A fitted model's guesses for known or invented materials

## MoSe2 (0001) [P6_3/mmc] contacted by Pb (111) [Fm-3m]
ML-r2SCAN+rVV10 with HSE06 band edges results
remark: this method failed a lab check
electron barrier: 0.38 eV

## P4/mbm Nb3Si2(110) on P212121 GeF2(101)
ML-r2SCAN+rVV10 with HSE06 band edges results
remark: this method failed a lab check
electron barrier: 2.34 eV

## P63/mmc Tl(0001) on F-43m AlSb(111)A, fit 2
ML-r2SCAN+rVV10 with HSE06 band edges results
remark: this method failed a lab check
electron barrier: 1.04 eV

## R32 Ni3Se2(10-11) on P41212 SiO2(101)
ML-r2SCAN+rVV10 with HSE06 band edges results
remark: this method failed a lab check
electron barrier: 3.44 eV

## GeSb2Te4 (0001) [R-3m] contacted by Ti (0001) [P6_3/mmc]
ML-r2SCAN+rVV10 with HSE06 band edges results
remark: this method failed a lab check
electron barrier: -0.10 eV

## GdGaO3 (100) [Pnma] contacted by ScPt (110) [Pm-3m]
ML-r2SCAN+rVV10 with HSE06 band edges results
remark: this method failed a lab check; 4f levels left out
electron barrier: 1.78 eV

## BeO (0001)A [P6_3mc] contacted by VNi3 (001) [I4/mmm]
ML-r2SCAN+rVV10 with HSE06 band edges results
remark: this method failed a lab check
electron barrier: 4.61 eV

## Cu2ZnGeS4 (110) [I-42m] contacted by Al (100) [Fm-3m]
ML-r2SCAN+rVV10 with HSE06 band edges results
remark: this method failed a lab check
electron barrier: 0.57 eV

## Fe2Te3 (10-11) [R-3c] contacted by Co (0001) [P6_3/mmc]
ML-r2SCAN+rVV10 with HSE06 band edges results
remark: this method failed a lab check
electron barrier: 0.39 eV

## ZrO2 (001) [P4_2/nmc] contacted by ErAs (100) [Fm-3m]
ML-r2SCAN+rVV10 with HSE06 band edges results
remark: this method failed a lab check; 4f levels left out
electron barrier: 1.12 eV

## Pm-3m TmAu(110) on F-43m InP(110)
ML-r2SCAN+rVV10 with HSE06 band edges results
remark: this method failed a lab check; 4f levels left out
electron barrier: 0.21 eV

## ZrGeTe4 (010) [Cmc2_1] contacted by Zr2Ni (101) [I4/mcm]
ML-r2SCAN+rVV10 with HSE06 band edges results
remark: this method failed a lab check
electron barrier: 0.26 eV